Surrogate-model predictions for materials that may not exist:

ML-DFT-r2SCAN run on ZnHgS₂ (space group Pmc2₁) (remark: without LO-TO splitting) finished: highest phonon wavenumber at q = 0 (without LO–TO splitting) = 320 cm^-1
ML-DFT-r2SCAN run on Ba₂Hf₃Mn₃Ir₄ (space group P6₃mc) (remark: without LO-TO splitting) finished: highest phonon wavenumber at q = 0 (without LO–TO splitting) = 240 cm^-1
ML-DFT-r2SCAN run on BaPtSe₃ (space group Pnma) (remark: without LO-TO splitting) finished: highest phonon wavenumber at q = 0 (without LO–TO splitting) = 235 cm^-1
ML-DFT-HSE06 run on K₂CuV₂O₇ (space group P4̄2₁m) (remark: without LO-TO splitting) finished: highest phonon wavenumber at q = 0 (without LO–TO splitting) = 993 cm^-1
ML-r2SCAN+rVV10 run on Rb₂PdI₂Cl₄ (space group I4/mmm) (remark: without LO-TO splitting) finished: highest phonon wavenumber at q = 0 (without LO–TO splitting) = 335 cm^-1
ML-DFT-r2SCAN run on Cu6Ag2P3CSe12 (space group Cc) (remark: without LO-TO splitting) finished: highest phonon wavenumber at q = 0 (without LO–TO splitting) = 603 cm^-1
ML-r2SCAN+rVV10 run on Cs4SrTi3Bi4S21 (space group Cm) (remark: without LO-TO splitting) finished: highest phonon wavenumber at q = 0 (without LO–TO splitting) = 536 cm^-1
ML-DFT-r2SCAN run on AgSiCl₅ (space group C2/c) (remark: without LO-TO splitting) finished: highest phonon wavenumber at q = 0 (without LO–TO splitting) = 552 cm^-1
ML-DFT-r2SCAN run on La2(CN2)Cl2 (space group C2/m) (remark: without LO-TO splitting) finished: highest phonon wavenumber at q = 0 (without LO–TO splitting) = 2176 cm^-1
ML-r2SCAN+U run on CoGeO₃ (space group R3c) (remark: without LO-TO splitting) finished: highest phonon wavenumber at q = 0 (without LO–TO splitting) = 739 cm^-1
ML-r2SCAN+rVV10 run on Ag₂SnTe₂S (space group Cmc2₁) (remark: without LO-TO splitting) finished: highest phonon wavenumber at q = 0 (without LO–TO splitting) = 293 cm^-1
ML-r2SCAN+rVV10 run on Sr₅Cu₄Sn₂AuI₆ (space group C2/m) (remark: without LO-TO splitting) finished: highest phonon wavenumber at q = 0 (without LO–TO splitting) = 211 cm^-1
ML-r2SCANh run on AlVO₄ (space group C2/m) (remark: without LO-TO splitting) finished: highest phonon wavenumber at q = 0 (without LO–TO splitting) = 1001 cm^-1
ML-DFT-r2SCAN run on Pr₂Pd₂Pb (space group P4/mbm) (remark: without LO-TO splitting) finished: highest phonon wavenumber at q = 0 (without LO–TO splitting) = 145 cm^-1
ML-r2SCAN+U+rVV10 run on NiMn₂O₈ (space group P3̄) (remark: without LO-TO splitting) finished: highest phonon wavenumber at q = 0 (without LO–TO splitting) = 1048 cm^-1
ML-r2SCAN+U run on C₃H₈MnN₂O₆ (space group Pna2₁) (remark: without LO-TO splitting) finished: highest phonon wavenumber at q = 0 (without LO–TO splitting) = 3553 cm^-1